Estimated by a model fitted to DFT

Task: estimate the surrogate r2SCAN+rVV10 result for a tetragonal RbN₃(001)/tetragonal AlInP₂(001) [zincblende (100)] stack.
Answer: work of separation 0.46 J m-2

Q: What does surrogate r2SCAN+rVV10 give for an orthorhombic HfSi₂(010)/monoclinic MgGeO₃(110) stack (remark: this method failed a lab check: work of separation)?
A: The work of separation is 1.37 J m-2.

Q: What does surrogate r2SCAN+rVV10 give for a hexagonal Pt₂B(0001)/cubic KCl(100) stack (remark: this method failed a lab check: work of separation)?
A: The work of separation is 0.52 J m-2.

Task: estimate the surrogate r2SCAN+rVV10 result for a hexagonal Ti₃SiC₂(0001)/monoclinic Pt₆Si₅(001) stack.
Answer: work of separation 4.72 J m-2